Crystal; Space group; Case; Functional; Remark; Result
tetragonal AlAs2Ga; I-42d, #122; point defect As_{Ga}, under the most favorable growth conditions for the defect; ML-r2SCAN with HSE06 band edges; further charges may be stable; energy of defect formation with the Fermi level at the gap centre 1.51 eV
hexagonal HfMn2O9Sr3; P63/mmc, #194; evaluated at temperature T = 300 K; ML-r2SCAN+U; -; lattice thermal conductivity κ_l in the absence of isotopic disorder 3.9 W/m·K
cubic Cl6Cs2Pt; Fm-3m, #225; (110) slab; ML-r2SCAN+rVV10; -; E_surf 0.20 J/m²
In2Be; P-3m1; -; ML-PBEsol + SOC; -; intrinsic resistivity at 300 K 9.1 μΩ·cm
monoclinic AtCr2N2; C2/c, #15; -; ML-HSE; -; estimated band-gap energy 0.17 eV
BeB2C2; Pmmn; -; ML-r²SCAN; -; low-frequency dielectric constant 10.5
trigonal GeN2S2Tm2; P-3m1, #164; -; ML-HSE; 4f levels left out; estimated band-gap energy 2.69 eV
orthorhombic Cd2Mg6O11W; Cmmm, #65; -; ML-r²SCAN; -; rigidity modulus 78 GPa
orthorhombic CoO3Ru; Pbca, #61; (100) slab; ML-r²SCAN; -; VBM depth below vacuum 4.76 eV
monoclinic Ga7Mn4S16Sc; P21/c, #14; -; ML-r²SCAN; -; estimated band-gap energy 1.66 eV
Na4MgP2; P321; -; ML-r2SCAN+rVV10; -; m_h 1.94 m0
orthorhombic BaF2HfO2; Pmma, #51; -; ML-r²SCAN; -; formation enthalpy -3.85 eV/atom